Surrogate-model predictions

- RbAu(100) with a Co2MnAl(110) overlayer: ML-r²SCAN+rVV10 (remark: this method failed a lab check: work of separation) work of separation 1.4 J m⁻²
- AgCuS(110) with an Ag(110) overlayer: ML-r²SCAN+rVV10 (remark: this method failed a lab check: work of separation) work of separation 1.3 J m⁻²
- Im-3m Na(100) on P63/mcm Mn5Ge3(10-10): ML-r²SCAN+rVV10 work of separation 1.1 J m⁻²
- Cu3Sn(100) with a ZrC(100) overlayer: ML-r²SCAN+rVV10 work of separation 2 J m⁻²
- TiSi2(010) [Cmcm] with a β-W(100) overlayer: ML-r²SCAN+rVV10 work of separation 5.6 J m⁻²
- P63/mmc Zn(0001) on R-3m MgB9N(0001): ML-r²SCAN+rVV10 (remark: this method failed a lab check: work of separation) work of separation 1.9 J m⁻²
- CdAs2(100) with a TaNi2(001) overlayer: ML-r²SCAN+rVV10 (remark: this method failed a lab check: work of separation) work of separation 2.6 J m⁻²
- C2/c Ta6S(100) on P63/mmc Tm(10-10): ML-r²SCAN+rVV10 work of separation 3 J m⁻²
- cubic C(111) with a MgGeN2(100) overlayer: ML-r²SCAN+rVV10 work of separation 3.5 J m⁻²
- K2PtCl4(111) with a hexagonal C(0001) overlayer: ML-r²SCAN+rVV10 (remark: this method failed a lab check: work of separation) work of separation 0.2 J m⁻²
- ZrS2(0001) with a ZrMo2O8(11-1) overlayer: ML-r²SCAN+rVV10 work of separation 0.3 J m⁻²
- YRh2(100) with a PaN(100) overlayer: ML-r²SCAN+rVV10 work of separation 3.3 J m⁻²